{"formula": "AgScSi3O8", "sg": "P-1", "xc": "ML-DFT-r2SCAN", "⟨ωph⟩ [cm-1]": 478}
{"formula": "Tc2Co3Ga", "sg": "P-3m1", "xc": "ML-DFT-r2SCAN", "⟨ωph⟩ [cm-1]": 196}
{"formula": "Cs2MgSn", "sg": "P6_3/mmc", "xc": "ML-DFT-r2SCAN", "⟨ωph⟩ [cm-1]": 89}
{"formula": "Ca10(PO4)6Te", "sg": "P-3", "xc": "ML-DFT-r2SCAN", "⟨ωph⟩ [cm-1]": 433}
{"formula": "CaY2S2F4", "sg": "I4/mmm", "xc": "ML-DFT-r2SCAN", "⟨ωph⟩ [cm-1]": 238}
{"formula": "CuCdO2", "sg": "C2/m", "xc": "ML-DFT-r2SCAN", "⟨ωph⟩ [cm-1]": 281}
{"formula": "Ca(OH)2", "sg": "Pnma", "xc": "ML-DFT-r2SCAN", "⟨ωph⟩ [cm-1]": 846}
{"formula": "Cu2MnPtO2Se2", "sg": "C2", "xc": "ML-DFT-r2SCAN", "⟨ωph⟩ [cm-1]": 213}
{"formula": "SrSnTe4S10", "sg": "Pbcn", "xc": "ML-r2SCAN+U", "⟨ωph⟩ [cm-1]": 176}
{"formula": "Mn2Al2NiO7", "sg": "Pmc2_1", "xc": "ML-r2SCAN+U", "⟨ωph⟩ [cm-1]": 417}
{"formula": "TiSn3O8", "sg": "Pmm2", "xc": "ML-DFT-r2SCAN", "⟨ωph⟩ [cm-1]": 386}
{"formula": "Mn4B4Te3SeS4", "sg": "I2_12_12_1", "xc": "ML-DFT-r2SCAN", "⟨ωph⟩ [cm-1]": 283}
{"formula": "HgBeSe2", "sg": "Pna2_1", "xc": "ML-r2SCAN+rVV10", "⟨ωph⟩ [cm-1]": 203}
{"formula": "BaNi8B6Pd4", "sg": "P4mm", "xc": "ML-DFT-r2SCAN", "⟨ωph⟩ [cm-1]": 280}
{"formula": "CaMnSbO6", "sg": "P312", "xc": "ML-r2SCAN+U", "⟨ωph⟩ [cm-1]": 354}
{"formula": "BaPt5Ge2", "sg": "Pnma", "xc": "ML-DFT-r2SCAN", "⟨ωph⟩ [cm-1]": 119}
{"formula": "Nd2AlMoO6", "sg": "P2_1/c", "xc": "ML-DFT-r2SCAN", "⟨ωph⟩ [cm-1]": 349}
{"formula": "Na6PdF12", "sg": "R-3", "xc": "ML-DFT-r2SCAN", "⟨ωph⟩ [cm-1]": 245}
{"formula": "SrGeF6", "sg": "R-3m", "xc": "ML-DFT-r2SCAN", "⟨ωph⟩ [cm-1]": 301}
{"formula": "SrCu2Fe(PO4)3", "sg": "Imma", "xc": "ML-r2SCAN+U", "⟨ωph⟩ [cm-1]": 464}
{"formula": "SrAgYSe3", "sg": "Pmm2", "xc": "ML-DFT-r2SCAN", "⟨ωph⟩ [cm-1]": 118}
{"formula": "AsCrTa2O8", "sg": "Cmmm", "xc": "ML-r2SCAN+U", "⟨ωph⟩ [cm-1]": 387}
{"formula": "Sr2LaAsO6", "sg": "P2_1/c", "xc": "ML-DFT-r2SCAN", "⟨ωph⟩ [cm-1]": 309}
{"formula": "Sr2CuWO6", "sg": "I4/mmm", "xc": "ML-DFT-r2SCAN", "⟨ωph⟩ [cm-1]": 311}
{"formula": "ordered Ga0.25Al0.75N", "sg": "Cm", "xc": "ML-r2SCAN+rVV10", "⟨ωph⟩ [cm-1]": 506}
{"formula": "Ba3CrO6", "sg": "R-3", "xc": "ML-DFT-r2SCAN", "⟨ωph⟩ [cm-1]": 278}
{"formula": "RbVO2(IO3)2", "sg": "P-1", "xc": "ML-DFT-r2SCAN", "⟨ωph⟩ [cm-1]": 348}
{"formula": "Mg2CoCl6", "sg": "P2_1/c", "xc": "ML-r2SCAN+U", "⟨ωph⟩ [cm-1]": 188}
{"formula": "Fr2KFe(CN)6", "sg": "P2_1/c", "xc": "ML-DFT-r2SCAN", "⟨ωph⟩ [cm-1]": 470}
{"formula": "Sr24Si3Bi4Te18O6", "sg": "Cmc2_1", "xc": "ML-r2SCAN+rVV10", "⟨ωph⟩ [cm-1]": 138}
{"formula": "In2Sn2O7", "sg": "P3m1", "xc": "ML-DFT-r2SCAN", "⟨ωph⟩ [cm-1]": 352}
{"formula": "LiBeGa3As4", "sg": "I222", "xc": "ML-DFT-r2SCAN", "⟨ωph⟩ [cm-1]": 222}